Neural-network predictions (not calculations)

ML-r2SCAN+rVV10 run on Ba9Cu6Sn3S17O in I-42d finished: predicted derivative of the smallest direct gap with respect to ln V = -2.8 eV
ML-r2SCAN+rVV10 run on rubidium tetrachlorozincate in Pna21 finished: predicted derivative of the smallest direct gap with respect to ln V = -0.9 eV
ML-DFT-r2SCAN run on MgCB2O6 in C2/c finished: predicted derivative of the smallest direct gap with respect to ln V = -2.0 eV
ML-r2SCAN+rVV10 run on LaPSe4 in P21/m finished: predicted derivative of the smallest direct gap with respect to ln V = 2.7 eV